These calculated values have been blurred a little, so none is exact

Task: estimate the approximate DFT-HSE06 result for the Y-F pair (YGe–FO) in alpha-quartz germanium dioxide (P3_121).
Answer: (+/0) thermodynamic transition level above the valence band edge 1.21 eV

Q: What does approximate DFT-HSE06 give for the Zn-Sb pair (ZnSi–SbSi) in diamond cubic silicon (Fd-3m) (remark: at or just beyond a band edge in HSE06)?
A: The (+/0) thermodynamic transition level above the valence band edge is -0.08 eV.